Surrogate-model predictions

| Compound | Symmetry | System | Theory | Result |
|---|---|---|---|---|
| monoclinic HfO2 | - | B in place of one Hf atom next to substitutional Ti on the Hf sublattice | ML-estimated HSE06 | energy lowering upon pairing, B_Hf(+1) + Ti_Hf(0) → B_Hf–Ti_Hf(+1) 0.45 eV |
| SiC | F-43m | diffusing Mg interstitials [+2], 3C | estimated HSE06 | migration energy 2.39 eV |
| alpha-Al2O3 | R-3c | Y in place of one Al atom beside As at an O site | ML-HSE06 | binding energy for all-neutral constituents 0.27 eV |
| elemental silicon-I | - | substitutional vanadium neighboring Cr at an interstitial site | ML-estimated hybrid DFT (HSE06) | binding energy (positive if they attract) (Fermi level at the conduction band's bottom) 1.2 eV |